Values estimated by a neural network for real and hypothetical materials (not calculations).

ML-DFT-r2SCAN run on NpFe2Si2 (neptunium iron silicide) (space group I4/mmm) finished: vibrational contribution to the free energy at 1000 K = -335 meV atom⁻¹
ML-DFT-r2SCAN run on Y3Cu3Sb4 (yttrium copper antimonide) (space group I-43d) finished: vibrational contribution to the free energy at 1000 K = -443 meV atom⁻¹